Estimates from a network trained on simulations for known or invented materials (not simulated directly)

crystal & symmetry & theory & bulk modulus [GPa] \\
\hline
KPuTlBiS$_4$ & C2 & ML-r2SCAN+rVV10 & 35.6 \\
Ba2LiNb3Se2O14 & Pna21 & ML-DFT (r2SCAN) & 70 \\